Approximate values from a learned model for real and hypothetical materials (not simulated directly):

ML-r2SCAN+rVV10 run on yttrium indium tin fluoride YIn2SnF6 (R3, no. 146) finished: mh* (ab plane) = 2.41 m_0